Surrogate-model predictions

estimated hybrid DFT (HSE06) run on HfSiO4 (space group I41/amd), Ge on Hf's site next to La on Si's site (remark: shallow levels aren't counted) finished: (+/0) charge transition level above the VBM = 1.07 eV
estimated hybrid DFT (HSE06) run on hafnium(IV) oxide (space group Pca21), Al(Hf)-Be(Hf) pair (remark: shallow levels aren't counted) finished: (0/−) charge transition level above the VBM = 1.29 eV
surrogate hybrid DFT (HSE06) run on diamond cubic Si (space group Fd-3m), Pd on Si's site next to interstitial Si (remark: shallow levels aren't counted) finished: (0/−) charge transition level above the VBM = 0.96 eV
ML-predicted hybrid DFT (HSE06) run on rhombohedral lanthanum aluminium oxide, Cl(i)-H(i) pair (remark: shallow levels aren't counted) finished: (0/2−) charge transition level above the VBM = 4.53 eV
surrogate hybrid DFT (HSE06) run on diamond (carbon), Be(C)-Co(C) pair (remark: shallow levels aren't counted) finished: (2+/+) charge transition level above the VBM = 0.51 eV
surrogate hybrid DFT (HSE06) run on InGaZnO4 (space group P2/m), Se on O's site next to Zn on Ga's site, an ordered alloy (remark: shallow levels aren't counted) finished: (5+/3+) charge transition level above the VBM = 0.24 eV
ML-predicted hybrid DFT (HSE06) run on β-Ga2O3 (space group C2/m), Be on Ga's site next to P on Ga's site (remark: shallow levels aren't counted) finished: (2+/+) charge transition level above the VBM = 0.5 eV
ML-hybrid DFT (HSE06) run on molybdenite (moly disulfide) (space group P63/mmc), substitutional Ga impurity at the S site adjacent to an interstitial vanadium atom (remark: shallow levels aren't counted) finished: (+/0) charge transition level above the VBM = 1.17 eV
ML-estimated hybrid DFT (HSE06) run on α-quartz silicon(IV) oxide, Sc(Si)-H(i) pair (remark: shallow levels aren't counted) finished: (0/2−) charge transition level above the VBM = 6.35 eV
estimated hybrid DFT (HSE06) run on monoclinic zirconium(IV) oxide, I(O)-Mn(i) pair (remark: shallow levels aren't counted) finished: (4+/3+) charge transition level above the VBM = 1.77 eV
ML-predicted hybrid DFT (HSE06) run on wurtzite zinc monoxide (space group P63mc), Ba(Zn)-N(O) pair (remark: shallow levels aren't counted) finished: (0/−) charge transition level above the VBM = 1.84 eV
surrogate hybrid DFT (HSE06) run on zinc-blende Si0.5Ge0.5, Lu(Ge)-Sb(Ge) pair, ordered arrangement of the alloy atoms (remark: shallow levels aren't counted) finished: (+/0) charge transition level above the VBM = 0.04 eV
ML-predicted hybrid DFT (HSE06) run on bixbyite diindium trioxide, S(O)-C(i) pair (remark: shallow levels aren't counted) finished: (2+/0) charge transition level above the VBM = 2.31 eV
ML-estimated hybrid DFT (HSE06) run on romarchite (tin(II) oxide), Ga(Sn)-Li(Sn) pair (remark: shallow levels aren't counted) finished: (0/2−) charge transition level above the VBM = 0.45 eV
surrogate hybrid DFT (HSE06) run on CuAu-type In0.5Ga0.5As, Al(In)-Mn(i) pair, ordered arrangement of the alloy atoms (remark: shallow levels aren't counted) finished: (+/0) charge transition level above the VBM = 0.51 eV
ML-predicted hybrid DFT (HSE06) run on 4H-carborundum (space group P63mc), Be(Si)-Pt(Si) pair (remark: shallow levels aren't counted) finished: (−/2−) charge transition level above the VBM = 1.4 eV